Surrogate-model predictions

Ti occupying one W site as a nearest neighbour of substitutional Sc on the W site in 2H-WSe2 in P63/mmc was studied in estimated HSE06 (remark: shallow levels aren't counted), where its -1/-2 ionization level above the VBM equals 0.95 eV. A complex of substitutional Mg on the Hf sublattice and S at an O site in HfO2 in Pca21 was studied in ML-predicted HSE06 (remark: shallow levels aren't counted), where its thermodynamic charge transition level (+4/+2) from the valence band equals 1.6 eV. Within ML-HSE06, the nearest-neighbour pair of one O atom in place of a host N atom and the Zr_Si substitutional defect in β-Si3N4 is found to have a pair binding energy (O_N(-1) + Zr_Si(-2) → O_N–Zr_Si(-3)) of 1.49 eV. Within estimated HSE06, In in interstitial configuration [+3] in ZnO (wurtzite) is found to have an energy barrier for diffusion (excluding formation) of 1.21 eV. Within ML-estimated HSE06, Pd on Si's site next to Se on Si's site in diamond cubic Si (remark: shallow levels aren't counted) is found to have a ε(+2/+1) − E_V of 0.26 eV. Within ML-estimated r2SCAN, Be(i)(+2) in GeO2 (rutile) is found to have a migration barrier of 0.74 eV. Fe on Si's site next to a vacancy of Ge in zinc-blende SiGe in F-43m (an ordered alloy) was studied in estimated HSE06 (remark: shallow levels aren't counted), where its thermodynamic -1/-2 level above the valence band equals 0.68 eV. Within estimated r2SCAN, K_int carrying total charge +1 in CaF2 (fluorite-type) is found to have a migration enthalpy of 2.05 eV. Cd on Zr's site next to Nb on Zr's site in monoclinic ZrO2 was studied in estimated HSE06, where its binding energy (Fermi level at mid-gap) equals 0.6 eV. The nearest-neighbour pair of the Te_O substitutional defect and the C interstitial in bixbyite In2O3 was studied in ML-estimated HSE06, where its charge-neutral pair binding energy equals 0.44 eV. A complex of Mg in place of one Si atom and a V_Si vacancy in zircon, ZrSiO4 was studied in ML-predicted HSE06, where its neutral complex dissociation energy equals 1.81 eV. Within ML-predicted HSE06, the first-neighbour pair formed by Cd substituting for Ga and F on the P sublattice in zinc-blende GaP in F-43m is found to have a stabilization energy of the pair in Cd_Ga(-1) + F_P(0) → Cd_Ga–F_P(-1) of 0.79 eV. Within surrogate HSE06, the 1NN complex of one F atom in an interstitial position with B substituting for Si in 4H-SiC in P63mc is found to have a binding energy with the Fermi level at the conduction band's bottom of -0.52 eV. A nearest-neighbor pair of a missing Ga atom and B substituting for Ga in β-Ga2O3 in C2/m was studied in ML-predicted HSE06, where its stabilization energy of the pair in B_Ga(0) + v_Ga(-1) → B_Ga–v_Ga(-1) equals 0.38 eV. The interstitial Pd atom in charge state +2 in AlN (wurtzite) was studied in ML-r2SCAN, where its activation energy for migration equals 1.53 eV. The 1NN complex of Na at an interstitial site with the F_S substitutional defect in 2H-MoS2 in P63/mmc was studied in estimated HSE06 (remark: shallow levels aren't counted), where its charge transition level (+2/+1) below the conduction band minimum equals 1.32 eV.